Estimated by a model fitted to DFT

monoclinic HfO2 [P21/c], Na_i defect directly beside one F atom in an interstitial position
functional: ML-HSE06
remark: shallow levels aren't counted
charge transition level (+1/0) below the conduction band minimum: 4.63 eV

zinc-blende SiC, B_C-O_i pair
functional: estimated HSE06
remark: shallow levels aren't counted
0/-1 transition level relative to the CBM (downward): 0.43 eV